Task: estimate the ML-r2SCAN result for the (31-2) surface of CsY5S8 (space group C2/m).
Answer: IP 5.48 eV